- amorphous As50Al50 oxynitride with 11% N: ML-DFT (r2SCAN) (remark: a learned potential made the glass) formation energy -2.34 eV/atom
- melt-quenched amorphous Al23.5Ta9.2Y5.8O50.4N11.1: ML-DFT (r2SCAN) (remark: a learned potential made the glass) formation energy -2.79 eV/atom
- amorphous Si94Ca6 oxide: ML-DFT (r2SCAN) (remark: a learned potential made the glass) formation energy -2.94 eV/atom
- amorphous Te65Sc28Ti7 oxide: ML-DFT (r2SCAN) (remark: a learned potential made the glass) formation energy -2.02 eV/atom
- melt-quenched amorphous Al25.3Si11.3Sc1.1O62.3: ML-DFT (r2SCAN) (remark: a learned potential made the glass) formation energy -3.07 eV/atom
- amorphous Y40Sc23La21As16 oxide: ML-DFT (r2SCAN) (remark: a learned potential made the glass) formation energy -3.35 eV/atom
- melt-quenched amorphous gallium-germanium-silicon-sulfur (11 at.% Ga, 50 at.% Ge, 16 at.% Si and 23 at.% S): ML-r2SCAN+D3 (remark: a learned potential made the glass) formation energy -0.21 eV/atom
- melt-quenched amorphous La19.4Si10.2Ti6.9O63.4: ML-DFT (r2SCAN) (remark: a learned potential made the glass) formation energy -3.42 eV/atom
- amorphous Al39Mg33La19Si9 oxide: ML-DFT (r2SCAN) (remark: a learned potential made the glass) formation energy -3.16 eV/atom
- melt-quenched amorphous SiAs2Se2: ML-r2SCAN+D3 (remark: a learned potential made the glass) formation energy -0.13 eV/atom
- melt-quenched amorphous La19.2Si13.8Sr5.4O61.7: ML-DFT (r2SCAN) (remark: a learned potential made the glass) formation energy -3.43 eV/atom
- melt-quenched amorphous Si24.3Al13.1O51.3N11.3: ML-DFT (r2SCAN) (remark: a learned potential made the glass) formation energy -2.57 eV/atom
- melt-quenched amorphous silicon-tellurium-sulfur (46 at.% Si, 26 at.% Te and 28 at.% S): ML-r2SCAN+D3 (remark: a learned potential made the glass) formation energy -0.21 eV/atom
- melt-quenched amorphous Mg29.7Si11.4Al2.6O56.3: ML-DFT (r2SCAN) (remark: a learned potential made the glass) formation energy -2.91 eV/atom
- melt-quenched amorphous Si20.1Al10.8Y5O64: ML-DFT (r2SCAN) (remark: a learned potential made the glass) formation energy -3.09 eV/atom
- melt-quenched amorphous tantalum-silicon-antimony-sulfur (24 at.% Ta, 19 at.% Si, 8 at.% Sb and 49 at.% S): ML-r2SCAN+D3 (remark: a learned potential made the glass) formation energy -0.80 eV/atom